Machine-learning estimates for real and hypothetical materials

tetragonal Ni$_5$SnAs [P4/mmm] by ML-r²SCAN+rVV10 => reflectance (650 nm) 62.4 %
cubic Mg$_2$Sb [Fd$\bar{3}$m] by ML-r2SCAN => reflectance (650 nm) 42.9 %
tetragonal Au$_2$AlB$_2$ [I4/mmm] by ML-r2SCAN => reflectance (650 nm) 54.8 %
Sr4HfSc3Ni4Sb8 [P21/c] by ML-r2SCAN => reflectance (650 nm) 41.7 %
orthorhombic Zr$_4$Ga$_6$Ir$_5$PtW$_2$ [Cmmm] by ML-r2SCAN => reflectance (650 nm) 52.1 %
tetragonal Mg$_2$Ni$_5$SiB$_2$ [P4/mbm] by ML-r2SCAN => reflectance (650 nm) 54.2 %
Sc3Co4In [R-3m] by ML-r2SCAN => reflectance (650 nm) 48.6 %
orthorhombic Ni$_4$CuSe$_8$ [Cmcm] by ML-r2SCAN => reflectance (650 nm) 59.0 %